Output of a DFT surrogate for materials that may not exist:

With ML-hybrid DFT (HSE06), we obtain for hexagonal holmium trihydroxide (remark: 4f levels left out) a predicted bandgap energy of 5.39 eV.